Ti$_{3}$Co$_{3}$Al$_{2}$ (space group R3m, #160) / ML-r2SCAN / highest magnetic moment on any atom 0.98 Bohr magnetons
ReMo$_{17}$Se$_{36}$ (space group Cm, #8) / ML-HSE06+D3 / highest magnetic moment on any atom 0.86 Bohr magnetons
K3Cu8Se6 (space group C2/m) / ML-r2SCAN / highest magnetic moment on any atom 0.156 Bohr magnetons
Ni$_{3}$GeO$_{4}$ (space group Cmmm, #65) / ML-r²SCAN+U / highest magnetic moment on any atom 1.66 Bohr magnetons
SiSn$_{2}$Mo$_{21}$Se$_{32}$S$_{16}$ (space group I4mm, #107) / ML-r²SCAN+rVV10 / highest magnetic moment on any atom 0.309 Bohr magnetons
HfMn$_{6}$Au$_{2}$Sn$_{4}$ (space group P6/mmm, #191) / ML-r2SCAN / highest magnetic moment on any atom 3.85 Bohr magnetons
SrGdO$_{3}$ (space group Pm-3m, #221) / ML-HSE06 / highest magnetic moment on any atom 6.8 Bohr magnetons
K$_{3}$OsNb$_{2}$O$_{9}$ (space group Cmcm, #63) / ML-r2SCAN / highest magnetic moment on any atom 1.16 Bohr magnetons
Ag$_{2}$CoNbSn$_{2}$ (space group Pmc2$_{1}$, #26) / ML-r2SCAN / highest magnetic moment on any atom 1.54 Bohr magnetons
MnTi3Pd4 (space group R-3m) / ML-r2SCAN / highest magnetic moment on any atom 4.0 Bohr magnetons
Cu2NiO2(CO3) (space group P21/c) / ML-r²SCAN+U / highest magnetic moment on any atom 1.69 Bohr magnetons
MnNi$_{6}$Rh$_{6}$ (space group P6/mmm, #191) / ML-r2SCAN / highest magnetic moment on any atom 3.9 Bohr magnetons
ZrMn$_{8}$Zn$_{4}$ (space group I4/mmm, #139) / ML-r2SCAN / highest magnetic moment on any atom 3.82 Bohr magnetons
Li$_{2}$Pt$_{3}$FeLu$_{2}$O$_{8}$ (space group C2, #5) / ML-r²SCAN+U / highest magnetic moment on any atom 3.75 Bohr magnetons
Cr$_{4}$Co$_{3}$CuSe$_{10}$ (space group C2/c, #15) / ML-r²SCAN+rVV10 / highest magnetic moment on any atom 3.02 Bohr magnetons
Fe6Si2B (space group P-62m) / ML-r2SCAN / highest magnetic moment on any atom 2.53 Bohr magnetons